Neural-network predictions for known or invented materials:

[ML-r²SCAN on a learned potential's paths] Ca₃In₄O₉ (space group No. 35), migration of the calcium vacancy, ion charge: 2, path: the easiest: diffusion barrier = 1.32 eV